Machine-learned estimates follow: all values approximate what the named method would give, and none is a calculation or measurement. Some random noise has been added.

Turning to As occupying one Ge site paired with an extra S atom between lattice sites at nearest-neighbour distance in SiGe, the ML-estimated HSE06 binding energy (separated minus paired, all defects neutral) amounts to 0.68 eV.
Method: ML-estimated HSE06; property: pairwise binding energy; structure: the Al_Ge substitutional defect as a nearest neighbour of Zr at a site normally held by Si in SiGe (remark: all defects neutral); value: about 0.80 eV.
ML-estimated HSE06 pair binding energy (neutral charge states, negative if unbound) for silicon containing the Au-on-Si substitution and one Se atom in place of a host Si atom as nearest neighbours: 1.9 eV.
System: the Re_Si substitutional defect adjacent to the C interstitial in silicon; functional: ML-estimated HSE06; neutral-state binding energy: 2.54 eV.
Modelling a defect pair in Ge with Ti on a host lattice site next to a single Al interstitial (remark: all defects neutral) with ML-estimated HSE06, one finds that the binding energy is 1.4 eV.
Next is substitutional Se on the Ge site and an interstitial Nb atom in adjacent positions in the germanium lattice (remark: all defects neutral), where ML-estimated HSE06 puts the pair binding energy at 1.16 eV.
For the pair dissociation energy (energy needed to split the neutral pair into isolated neutral defects) of SiGe (F-43m) containing a single Sn atom replacing Ge and the Li_Si substitutional defect as nearest neighbours, ML-estimated HSE06 yields 0.6 eV.
With the ML-estimated HSE06 functional, the pairwise binding energy for interstitial Pd with Pd at an interstitial site as its nearest neighbour in silicon (remark: all defects neutral) works out to 0.9 eV.
What does ML-estimated HSE06 give for the neutral-pair binding energy of Sc at an interstitial site adjacent to Y on the Si sublattice in Si (Fd-3m)? 2.17 eV.
Within ML-estimated HSE06, the total binding energy for a complex of one vacancy and one As and two Ga on adjoining lattice sites in germanium (remark: all defects neutral) comes to 2.57 eV.
ML-estimated HSE06 predicts the complex binding energy (sum of the two neutral formation energies minus that of the neutral pair) for SiGe, ordered as zinc blende (the real alloy is random) containing Al occupying one Si site and one Cr atom in place of a host Si atom as nearest neighbours to be 0.49 eV.
